These calculated values have been blurred a little, so none is exact

With approximate DFT (r2SCAN), we obtain for vanadium migration by the vacancy mechanism in Rh [Fm-3m] (fcc, on Rh's site, paired with a vacancy of Rh) a ΔE_m for 3D migration of 1.75 eV. With approximate DFT (r2SCAN), we obtain for N migration by the interstitial mechanism in Ti [P63/mmc] (hcp) a ΔE_m for 3D migration of 2.87 eV.